Estimated by a model fitted to DFT

We ran estimated HSE on Ti on Al's site next to interstitial Cr in θ-Al2O3 in C2/m and found that its binding energy (positive if they attract) (Ti_Al(0) + Cr_i(0) → Ti_Al–Cr_i(0)) is 0.86 eV.